Machine-learning estimates, not calculations

Ti2O3(0001) (R-3c) on top of Ni3Ge(111) (Pm-3m) by ML-predicted r2SCAN+rVV10 -> work of separation 2.66 J/m²
NbAs2(20-1) (C2/m) on top of LaOF(101) (P4/nmm) by ML-predicted r2SCAN+rVV10 (remark: this method failed a lab check: work of separation) -> work of separation 0.8 J/m²
P63/mmc Tb(10-10) on P63/mmc AlTi4N3(0001) by ML-predicted r2SCAN+rVV10 -> work of separation 2.93 J/m²
R-3c LaAlO3(01-12) on I4/mmm Sr2TiO4(001) by ML-predicted r2SCAN+rVV10 -> work of separation 1.13 J/m²
P63/mmc Ta2GaC(0001) on R-3m RbSmO2(0001) by ML-predicted r2SCAN+rVV10 (remark: this method failed a lab check: work of separation) -> work of separation 0.47 J/m²
TiSe(10-10) (P63/mmc) on top of Be(0001) (P63/mmc) by ML-predicted r2SCAN+rVV10 -> work of separation 1.15 J/m²
In(001) (I4/mmm) on top of Zr5Te4(110) (I4/m) by ML-predicted r2SCAN+rVV10 -> work of separation 0.98 J/m²
Ag2F(10-10) (P-3m1) on top of Ti2C(110) (Fd-3m) by ML-predicted r2SCAN+rVV10 -> work of separation 3.93 J/m²
TiAl3(001) (I4/mmm) on top of HgIn(10-14) (R-3m) by ML-predicted r2SCAN+rVV10 -> work of separation 2.12 J/m²
Sn(110) (I41/amd) on top of ZrSi2(001) (Cmcm) by ML-predicted r2SCAN+rVV10 -> work of separation 1.55 J/m²
ZrB2(10-11) (P6/mmm) on top of TiO2(100) (P42/mnm) by ML-predicted r2SCAN+rVV10 (remark: this method failed a lab check: work of separation) -> work of separation 1.58 J/m²
ZrW2(110) (Fd-3m) on top of W2B(001) (I4/mcm) by ML-predicted r2SCAN+rVV10 -> work of separation 5.81 J/m²
CoSi2(111) (Fm-3m) on top of PtSe2(0001) (P-3m1) by ML-predicted r2SCAN+rVV10 -> work of separation 0.93 J/m²
Im-3m Na(111) on R-3m PtCoO2(0001) by ML-predicted r2SCAN+rVV10 -> work of separation 3.59 J/m²
CaMoO4(112) with a Rh(111) overlayer by ML-predicted r2SCAN+rVV10 (remark: this method failed a lab check: a work of adhesion's change between two substrates) -> work of separation 0.81 J/m²
SrSn2As2(0001) (R-3m) on top of ZrRu(110) (Pm-3m) by ML-predicted r2SCAN+rVV10 -> work of separation 1.87 J/m²
Im-3m Na(110) on P4/nmm LaCuOSe(100) by ML-predicted r2SCAN+rVV10 (remark: this method failed a lab check: work of separation) -> work of separation 0.69 J/m²
KI(100) (Fm-3m) on top of BaTiO3(100) (Amm2) by ML-predicted r2SCAN+rVV10 -> work of separation 0.42 J/m²
WSi2(001) (I4/mmm) on top of KO(010) (Cmce) by ML-predicted r2SCAN+rVV10 (remark: this method failed a lab check: work of separation) -> work of separation 2.23 J/m²
Cu3Sn(100) (Pmmn) on top of MoC(10-10) (P-6m2) by ML-predicted r2SCAN+rVV10 -> work of separation 3.06 J/m²
CeO2(111) with a Rh(001) overlayer by ML-predicted r2SCAN+rVV10 (remark: this method failed a lab check: a work of adhesion's change between two substrates) -> work of separation 1.91 J/m²
ScRh3(100) (Pm-3m) on top of Zr3O(10-11) (R-3c) by ML-predicted r2SCAN+rVV10 -> work of separation 4.88 J/m²
TaO2(100) (P42/mnm) on top of Ti2N(110) (P42/mnm) by ML-predicted r2SCAN+rVV10 -> work of separation 2.56 J/m²
NbTe4(110) (P4/mcc) on top of Ca4Bi2O(001) (I4/mmm) by ML-predicted r2SCAN+rVV10 (remark: this method failed a lab check: work of separation) -> work of separation 0.51 J/m²